Ba₂PdZn in P4/mmm, #123; ML-r2SCAN; elastic constant (C11): 46 GPa